Surrogate-model predictions

zinc-blende GaAs, B on Ga's site next to interstitial Co by ML-estimated HSE06 => binding energy (positive if they attract) (between neutral defects) 0.07 eV
h-BN in P63/mmc, nearest-neighbor pair of a V_B vacancy and scandium in place of one boron atom by surrogate HSE06 => energy lowering upon pairing, Sc_B(0) + v_B(-2) → Sc_B–v_B(-2) 2.5 eV
2H-AlN, As on N's site next to Zr on Al's site by ML-estimated HSE06 => pair binding energy for a Fermi level at the conduction band's bottom 0.69 eV
baddeleyite-type HfO2, 1NN complex of a single Fe atom replacing Hf with a single N interstitial by ML-estimated HSE06 => charge-neutral pair binding energy 2.48 eV
hexagonal La2O3, C on O's site next to F on O's site by ML-HSE06 => association energy for C_O(-2) + F_O(-1) → C_O–F_O(-3) 0.15 eV
wurtzite GaN, nearest-neighbor pair of yttrium substituting for gallium and a beryllium atom occupying a gallium site by ML-HSE06 => binding energy for E_F pinned at the valence band's top 0.36 eV
alpha-Al2O3, nearest-neighbor pair of an extra, interstitial Cr atom and substitutional Cl on the O sublattice by ML-predicted HSE06 => binding energy with pair and constituents neutral 1.72 eV
rhombohedral LaAlO3, Ca on the La site beside As at an Al site by estimated HSE06 => neutral-state association energy 3.15 eV
β-Si3N4, nearest-neighbor pair of Zn substituting for Si and a B atom occupying a Si site by ML-HSE06 => complex binding energy for total charge 0 0.69 eV
cubic Sc2O3 in Ia-3, F on O's site next to P on Sc's site by ML-predicted HSE06 => binding energy (positive if they attract) (F_O(-1) + P_Sc(-2) → F_O–P_Sc(-3)) 2.02 eV
argutite (GeO2), substitutional Sb on the Ge site paired with Hf on the Ge sublattice at nearest-neighbour distance by ML-predicted HSE06 => pair binding energy for a Fermi level at mid-gap 0.04 eV
bulk 2H-WS2, N atom occupying a S site beside substitutional F on the S sublattice by surrogate HSE06 => binding energy (positive if they attract) (F_S(+1) + N_S(-1) → F_S–N_S(0)) 0.91 eV